Si/In0.5Ga0.5As0.125P0.875 on Ge(110) by ML-HSE06 + spin-orbit coupling (remark: this method failed a lab check) → CBM of In0.5Ga0.5As0.125P0.875 relative to Si 0.5 eV
InAs/GaAs0.625Sb0.375 on GaSb(001) by ML-HSE06 + spin-orbit coupling (remark: this method failed a lab check) → CBM of GaAs0.625Sb0.375 relative to InAs 0.3 eV
Si0.625Ge0.375/MgS0.875Se0.125 on Ge(110) by ML-HSE06 + spin-orbit coupling (remark: this method failed a lab check) → CBM of MgS0.875Se0.125 relative to Si0.625Ge0.375 0.6 eV
InP–In0.0625Al0.8125Ga0.125As heterointerface on a (001) GaAs substrate by ML-HSE06 + spin-orbit coupling (remark: this method failed a lab check) → CBM of In0.0625Al0.8125Ga0.125As relative to InP 0.4 eV
Ga0.875Al0.125Sb–In0.3125Al0.5Ga0.1875Sb heterointerface on a (001) InAs substrate by ML-HSE06 + spin-orbit coupling (remark: this method failed a lab check) → CBM of In0.3125Al0.5Ga0.1875Sb relative to Al0.125Ga0.875Sb 0.3 eV
AlAs0.75Sb0.25/In0.1875Al0.8125As0.1875Sb0.8125 on AlP0.5Sb0.5(001) by ML-HSE06 + spin-orbit coupling (remark: this method failed a lab check) → CBM of In0.1875Al0.8125As0.1875Sb0.8125 relative to AlAs0.75Sb0.25 0.1 eV
InP0.875As0.125–In0.1875Al0.8125As0.5Sb0.5 heterointerface on a (001) In0.625Al0.375As substrate by ML-HSE06 + spin-orbit coupling (remark: this method failed a lab check) → CBM of In0.1875Al0.8125As0.5Sb0.5 relative to InAs0.125P0.875 0.8 eV
AlAs0.5625P0.4375/In0.4375Ga0.5625P on AlP(001) by ML-HSE06 + spin-orbit coupling (remark: this method failed a lab check) → CBM of In0.4375Ga0.5625P relative to AlAs0.5625P0.4375 0.4 eV
Al0.1875Ga0.8125As0.6875P0.3125–Ga0.875Al0.125As heterointerface on a (001) GaAs substrate by ML-HSE06 + spin-orbit coupling (remark: this method failed a lab check) → CBM of Al0.125Ga0.875As relative to Al0.1875Ga0.8125As0.6875P0.3125 -0.2 eV
In0.1875Al0.6875Ga0.125As0.75Sb0.25–GaAs heterointerface on a (001) AlSb substrate by ML-HSE06 + spin-orbit coupling (remark: this method failed a lab check) → CBM of GaAs relative to In0.1875Al0.6875Ga0.125As0.75Sb0.25 -0.7 eV
GaSb–GaSb0.3125As0.6875 heterointerface on a (001) InP substrate by ML-HSE06 + spin-orbit coupling (remark: this method failed a lab check) → CBM of GaAs0.6875Sb0.3125 relative to GaSb -0.5 eV
In0.0625Al0.4375Ga0.5N–In0.0625Al0.1875Ga0.75N heterointerface on a (0001) Al0.4375Ga0.5625N substrate by ML-HSE06 + spin-orbit coupling (remark: this method failed a lab check) → CBM of In0.0625Al0.1875Ga0.75N relative to In0.0625Al0.4375Ga0.5N -0.3 eV
ZnTe–MgSe heterointerface on a (001) GaAs substrate by ML-HSE06 + spin-orbit coupling (remark: this method failed a lab check) → CBM of MgSe relative to ZnTe -0.3 eV
In0.1875Al0.125Ga0.6875As0.4375P0.5625–Al0.0625Ga0.9375As0.625P0.375 heterointerface on a (001) In0.375Al0.625As substrate by ML-HSE06 + spin-orbit coupling (remark: this method failed a lab check) → CBM of Al0.0625Ga0.9375As0.625P0.375 relative to In0.1875Al0.125Ga0.6875As0.4375P0.5625 0.0 eV
Ga0.8125In0.1875As–Al0.1875In0.8125P heterointerface on a (001) InAs substrate by ML-HSE06 + spin-orbit coupling (remark: this method failed a lab check) → CBM of In0.8125Al0.1875P relative to In0.1875Ga0.8125As 0.6 eV
In0.6875Al0.0625Ga0.25Sb–AlAs heterointerface on a (001) GaAs substrate by ML-HSE06 + spin-orbit coupling (remark: this method failed a lab check) → CBM of AlAs relative to In0.6875Al0.0625Ga0.25Sb 0.3 eV
ZnS/Hg0.375Cd0.625S0.25Te0.75 on CdTe(001) by ML-HSE06 + spin-orbit coupling (remark: this method failed a lab check) → CBM of Hg0.375Cd0.625S0.25Te0.75 relative to ZnS -0.4 eV
Al0.125In0.875P–In0.75Al0.1875Ga0.0625As heterointerface on a (001) In0.2Ga0.8As substrate by ML-HSE06 + spin-orbit coupling (remark: this method failed a lab check) → CBM of In0.75Al0.1875Ga0.0625As relative to In0.875Al0.125P -0.4 eV
InAs/MgS on In0.5Al0.5Sb(001) by ML-HSE06 + spin-orbit coupling (remark: this method failed a lab check) → CBM of MgS relative to InAs 1.4 eV
Ga0.6875Al0.3125As–AlP0.4375As0.5625 heterointerface on a (110) Ge substrate by ML-HSE06 + spin-orbit coupling (remark: this method failed a lab check) → CBM of AlAs0.5625P0.4375 relative to Al0.3125Ga0.6875As -0.3 eV
Mg0.0625Cd0.9375S–Si0.65625Ge0.28125Sn0.0625 heterointerface on a (001) GaAs substrate by ML-HSE06 + spin-orbit coupling (remark: this method failed a lab check) → CBM of Si0.65625Ge0.28125Sn0.0625 relative to Cd0.9375Mg0.0625S 0.3 eV
In0.125Al0.4375Ga0.4375N–Ga0.5Al0.5N heterointerface on a (0001) AlN substrate by ML-HSE06 + spin-orbit coupling (remark: this method failed a lab check) → CBM of Al0.5Ga0.5N relative to In0.125Al0.4375Ga0.4375N 0.6 eV
In0.625Ga0.375P/Si0.40625Ge0.5Sn0.09375 on GaAs(001) by ML-HSE06 + spin-orbit coupling (remark: this method failed a lab check) → CBM of Si0.40625Ge0.5Sn0.09375 relative to In0.625Ga0.375P -0.1 eV
In0.1875Al0.125Ga0.6875As–AlP0.3125As0.6875 heterointerface on a (110) Hg0.3125Mg0.6875S substrate by ML-HSE06 + spin-orbit coupling (remark: this method failed a lab check) → CBM of AlAs0.6875P0.3125 relative to In0.1875Al0.125Ga0.6875As 0.2 eV